Predictions of a model fitted to DFT for known or invented materials (not calculations)

ML-r²SCAN run on Zr4Ni2Ag5 (space group #10) finished: plasma frequency = 2.9 eV
ML-revTPSS run on Ca2Y2Si3Ge (space group #51) finished: bulk modulus = 69 GPa
ML-PBEsol run on CsV3O8 (space group #11) finished: static permittivity = 16
ML-HSE06 with spin–orbit coupling run on In0.1875Ga0.8125P0.625Sb0.375/ZnS0.25Se0.625Te0.125 interface, (001) orientation, at the in-plane lattice constant of GaAs (remark: this method failed a lab check) finished: electron barrier from the first layer into the second = -0.1 eV
ML-HSE06 run on HgAl4Sb4S (space group #160), (11-20) surface, from the bulk band edges finished: ionization potential = 5.1 eV
ML-r²SCAN run on CdSc2Zr4O12 (space group #2), neutral missing O atom (v_{O}), μ_O at the O-rich limit finished: defect formation energy = 5.0 eV
ML-r²SCAN run on RaIn4Se7 (space group #31), (010) surface finished: surface energy = 0.4 J/m²
ML-r²SCAN run on Ir3Si5 (space group #14) (remark: without LO-TO splitting) finished: top optical phonon = 503 cm⁻¹
ML-r2SCAN with HSE06's shift run on Si–Zr–Mg–O–N glass (18.2 at.% Si, 13.4 at.% Zr, 7.9 at.% Mg, 39.3 at.% O and 21.2 at.% N) (remark: a learned potential made the glass; this method failed a lab check) finished: estimated Tauc gap = 3.9 eV
ML-r2SCAN+rVV10 run on Sr5Sc3In2O15 (space group C2/m) finished: bulk modulus = 137 GPa
ML-r²SCAN run on Ni3Ge on H-terminated diamond(001) finished: interface energy = 1.8 J/m²
ML-r²SCAN run on BeAl3Ge (space group I4mm) finished: energy of formation = 0.2 eV per atom